Estimates, from a fitted model

ML-estimated E_g [eV]
monoclinic GaIn<sub>0.9</sub>Fe<sub>0.1</sub>S<sub>3</sub> (Cc): 2.50
cubic Li<sub>0.15</sub>Ni<sub>0.85</sub>O (Fm-3m): 3.78
RuS3: 1.43